Surrogate-model predictions

When Y2C3 (110) grown on BaMgF4 (010) is calculated with surrogate r2SCAN+rVV10 (remark: this method failed a lab check: work of separation), the work of separation is 1.12 J/m².
When RbCaF3 (110) grown on K2PtS2 (011) is calculated with surrogate r2SCAN+rVV10, the work of separation is 0.45 J/m².
When a Pb (111) coating on Ta2Si (112) is calculated with surrogate r2SCAN+rVV10 (remark: this method has passed no lab check, and failed one on pairs that react), the work of separation is 2 J/m².
We ran surrogate r2SCAN+rVV10 on Fm-3m Cu(110) on F-43m BeSe(100) (remark: this method failed a lab check: work of separation) and found that its work of separation is 1.55 J/m².
We ran surrogate r2SCAN+rVV10 on α-W (100) grown on Pd4S (001) and found that its work of separation is 5.49 J/m².
We ran surrogate r2SCAN+rVV10 on Pm-3m TaIr3(110) on Fd-3m Si(111) (remark: this method failed a lab check: work of separation) and found that its work of separation is 4.63 J/m².
We ran surrogate r2SCAN+rVV10 on Zn(0001) on PtSi(210) (MnP structure) (remark: this method has passed no lab check, and failed one on pairs that react) and found that its work of separation is 1.72 J/m².
We ran surrogate r2SCAN+rVV10 on Ir (111) grown on LaGa2 (0001) and found that its work of separation is 3.98 J/m².
We ran surrogate r2SCAN+rVV10 on cubic GaN (110) grown on Tm2O2S (0001) and found that its work of separation is 1.47 J/m².
We ran surrogate r2SCAN+rVV10 on Pnnm Pd2B(110) on Fm-3m Co2MnSi(110) and found that its work of separation is 3 J/m².
We ran surrogate r2SCAN+rVV10 on Ir4Si5 (001) grown on PdTe2 (0001) and found that its work of separation is 1.45 J/m².
We ran surrogate r2SCAN+rVV10 on Im-3m Nb(111) on Fm-3m Mg2Sn(111) (remark: this method failed a lab check: work of separation) and found that its work of separation is 2.86 J/m².
We ran surrogate r2SCAN+rVV10 on Ru (0001) grown on Hf (0001) and found that its work of separation is 5.6 J/m².
We ran surrogate r2SCAN+rVV10 on a Cu (111) coating on Ta2B (101) (remark: this method has passed no lab check, and failed one on pairs that react) and found that its work of separation is 3.91 J/m².
We ran surrogate r2SCAN+rVV10 on Zr(0001) on RuO2(101) (rutile structure) (remark: this method has passed no lab check, and failed one on pairs that react) and found that its work of separation is 6.05 J/m².
We ran surrogate r2SCAN+rVV10 on I4/mcm Zr2Si(101) on R-3m RbNdSe2(10-11) (remark: this method failed a lab check: work of separation) and found that its work of separation is 1.1 J/m².
When Au (110) grown on Ni (111) is calculated with surrogate r2SCAN+rVV10, the work of separation is 2.83 J/m².
We ran surrogate r2SCAN+rVV10 on Tc (10-11) grown on ZrSi (010) and found that its work of separation is 4.95 J/m².
When ScB12 (110) grown on ZrSi (001) is calculated with surrogate r2SCAN+rVV10, the work of separation is 3.29 J/m².
We ran surrogate r2SCAN+rVV10 on Pa (101) grown on 6H SiC (0001)B (remark: this method failed a lab check: work of separation) and found that its work of separation is 4.86 J/m².
When HoHg (110) grown on LaN (100) is calculated with surrogate r2SCAN+rVV10 (remark: this method failed a lab check: work of separation), the work of separation is 1.54 J/m².
When I4/mmm TaNi2(001) on P4/mbm RbAlF4(001) is calculated with surrogate r2SCAN+rVV10 (remark: this method failed a lab check: work of separation), the work of separation is 0.2 J/m².
We ran surrogate r2SCAN+rVV10 on I4/m Nb4N5(100) on I4/m Nb5Te4(100) and found that its work of separation is 0.63 J/m².
We ran surrogate r2SCAN+rVV10 on Pd13Te3 (100) grown on Te2SO7 (010) (remark: this method failed a lab check: work of separation) and found that its work of separation is 0.43 J/m².
When tetragonal GeO2 (100) grown on ZnF2 (100) is calculated with surrogate r2SCAN+rVV10, the work of separation is 0.3 J/m².
When Sr2Si (001) grown on MnTiO3 (01-12) is calculated with surrogate r2SCAN+rVV10, the work of separation is 1.3 J/m².
We ran surrogate r2SCAN+rVV10 on Rh (111) grown on CaGeN2 (110) (remark: this method failed a lab check: work of separation) and found that its work of separation is 2.22 J/m².
When PdAs2 (110) grown on cubic CdS (110) is calculated with surrogate r2SCAN+rVV10 (remark: this method failed a lab check: work of separation), the work of separation is 1.01 J/m².
When Ba3TiS5 (001) grown on InP (100) is calculated with surrogate r2SCAN+rVV10, the work of separation is 1.28 J/m².
We ran surrogate r2SCAN+rVV10 on P4/mmm TiAlN2(001) [rock salt (100)] on P-4m2 InGaSb2(001) [zincblende (100)] (remark: this method failed a lab check: work of separation) and found that its work of separation is 1.14 J/m².
We ran surrogate r2SCAN+rVV10 on cubic NbN (100) grown on K2PtS2 (001) (remark: this method failed a lab check: work of separation) and found that its work of separation is 0.33 J/m².
We ran surrogate r2SCAN+rVV10 on Y3TaO7 (100) grown on IrAs3 (110) and found that its work of separation is 0.96 J/m².